Learned estimates of DFT results for materials that may not exist (not simulated directly):

Task: estimate the ML-r2SCAN+rVV10 shifted to the HSE06 gap result for Cs₃Sr₂US₆ (No. 62).
Answer: birefringence at 589 nm 0.034

Task: estimate the ML-r2SCAN+U shifted to the HSE06 gap result for NiMn₃Pb₂(PO₄)₆ (No. 1).
Answer: birefringence at 589 nm 0.139

Q: What does ML-r2SCAN+rVV10 shifted to the HSE06 gap give for Ca₂HfNpCl₁₂ (No. 109)?
A: The birefringence at 589 nm is 0.0168.

Task: estimate the ML-r2SCAN shifted to the HSE06 gap result for NaCa₃GaSb₂Te₂ (No. 14).
Answer: birefringence at 589 nm 0.33

Q: What does ML-r2SCAN+U shifted to the HSE06 gap give for CaMn2HfO6 (P21)?
A: The birefringence at 589 nm is 0.37.

Task: estimate the ML-r2SCAN+rVV10 shifted to the HSE06 gap result for Sr₅SnSb₂ (No. 62).
Answer: birefringence at 589 nm 0.50

Task: estimate the ML-r2SCAN+rVV10 shifted to the HSE06 gap result for CsK₂SiF₇ (No. 127).
Answer: birefringence at 589 nm 0.0037

Q: What does ML-r2SCAN shifted to the HSE06 gap give for Sr₃Ca₂Ge₂N₆ (No. 15)?
A: The birefringence at 589 nm is 0.055.

Task: estimate the ML-r2SCAN+U shifted to the HSE06 gap result for ZnFe₂(VO₄)₂ (No. 15).
Answer: birefringence at 589 nm 0.28

Task: estimate the ML-r2SCAN+U shifted to the HSE06 gap result for MgAlMoF9 (P-1).
Answer: birefringence at 589 nm 0.031

Task: estimate the ML-r2SCAN shifted to the HSE06 gap + SOC result for Mg6Cd2SeS7 (P-4m2).
Answer: birefringence at 589 nm 0.0107

Task: estimate the ML-r2SCAN shifted to the HSE06 gap result for LiCaUN3 (P21/m).
Answer: birefringence at 589 nm 0.40

Q: What does ML-r2SCAN shifted to the HSE06 gap + SOC give for Cs2K3CdBr7 (P63mc)?
A: The birefringence at 589 nm is 0.0051.

Q: What does ML-r2SCAN+rVV10 shifted to the HSE06 gap give for KAg₂PuCl₆ (No. 148)?
A: The birefringence at 589 nm is 0.036.

Q: What does ML-r2SCAN+rVV10 shifted to the HSE06 gap give for rubidium pentasulfide (No. 19)?
A: The birefringence at 589 nm is 0.204.

Task: estimate the ML-r2SCAN shifted to the HSE06 gap result for Li₂Ca₂Ge₂O₇ (No. 178).
Answer: birefringence at 589 nm 0.0186

Task: estimate the ML-r2SCAN shifted to the HSE06 gap result for SrPbSi₂O₇ (No. 5).
Answer: birefringence at 589 nm 0.061

Task: estimate the ML-r2SCAN+U shifted to the HSE06 gap result for CaTaMoO₆ (No. 102).
Answer: birefringence at 589 nm 0.091

Task: estimate the ML-r2SCAN+U shifted to the HSE06 gap result for Ba₆Cr₂FeO₁₂ (No. 150).
Answer: birefringence at 589 nm 0.143

Q: What does ML-r2SCAN shifted to the HSE06 gap give for Sr₈UV₂N₉ (No. 2)?
A: The birefringence at 589 nm is 0.56.

Q: What does ML-r2SCAN+rVV10 shifted to the HSE06 gap give for C₁₃H₁₃F₃O₂ (No. 2)?
A: The birefringence at 589 nm is 0.28.

Task: estimate the ML-r2SCAN shifted to the HSE06 gap + SOC result for sodium tetratitanate (No. 11).
Answer: birefringence at 589 nm 0.113

Q: What does ML-r2SCAN+U shifted to the HSE06 gap give for LiRu(HPO₄)₂ (No. 18)?
A: The birefringence at 589 nm is 0.138.

Q: What does ML-r2SCAN shifted to the HSE06 gap give for BaPd(IO₃)₄ (No. 1)?
A: The birefringence at 589 nm is 0.146.

Task: estimate the ML-r2SCAN shifted to the HSE06 gap result for AgHgAsO₄ (No. 159).
Answer: birefringence at 589 nm 0.093

Task: estimate the ML-r2SCAN+rVV10 shifted to the HSE06 gap result for CsTlPb2Br6 (R3).
Answer: birefringence at 589 nm 0.053

Q: What does ML-r2SCAN+rVV10 shifted to the HSE06 gap give for CsK₂Na₃AsP (No. 6)?
A: The birefringence at 589 nm is 0.223.

Task: estimate the ML model of an independent-particle absorption spectrum (r2SCAN, shifted to HSE06's gap) result for MgHgZn₂Te₄ (No. 82).
Answer: birefringence at 589 nm 0.0233

Task: estimate the ML-r2SCAN+rVV10 shifted to the HSE06 gap result for Cs₂Ca₂Bi₂Te₃O₃ (No. 164).
Answer: birefringence at 589 nm 1.07

Q: What does ML-r2SCAN shifted to the HSE06 gap give for Rb4TiO4 (P-1)?
A: The birefringence at 589 nm is 0.0163.

Q: What does an ML model of an independent-particle absorption spectrum (r2SCAN, shifted to HSE06's gap) give for MgZn₆S₆O (No. 62)?
A: The birefringence at 589 nm is 0.026.

Task: estimate the ML-r2SCAN shifted to the HSE06 gap result for KNbP₂O₈ (No. 147).
Answer: birefringence at 589 nm 0.029